Neural-network predictions for materials that may not exist (not first-principles results)

At the ML-r²SCAN+U level, tetragonal K<sub>2</sub>SrU<sub>2</sub>O<sub>7</sub> (space group I4/mmm) shows a mean electron mass of 4.4 m_e.